Neural-network predictions (not first-principles results):

ML-r2SCAN predicts that Sn6Pt5Ca in Immm has a universal anisotropy index of 1.11.
ML-r2SCAN predicts that NiMoZr2 in P4/mmm has a universal anisotropy index of 0.54.